In2GeSe4 (Pnma), (110) surface, from the bulk band edges
functional: ML-r2SCAN
ionisation energy: 5.57 eV